According to ML-r2SCAN, the Sr3LaTiNb3O12 (01-12) surface in No. 166 has an E_surf of 1.30 J m-2.